Properties predicted by machine learning for known or invented materials (not first-principles results)

* a-SiO2 with a BaTi overlayer: ML-r2SCAN (remark: a learned potential made the glass; this method failed a lab check) gate electrode EWF 2.79 eV
* a-SiO2 with a Pb3Ba overlayer: ML-r2SCAN (remark: a learned potential made the glass; this method failed a lab check) gate electrode EWF 3.12 eV